Estimates for ideal, clean interfaces

Calculations on a P4/nmm LaCuOS(102)/P-4m2 AlGaAs2(100) [zincblende (110)] junction with ML-r2SCAN+rVV10 yield an ideal work of separation (W_sep) of 1.11 J/m².
Calculations on Ibam SiSe2(100) on F-43m GaSb(100) with ML-r2SCAN+rVV10 yield an ideal work of separation (W_sep) of 0.21 J/m².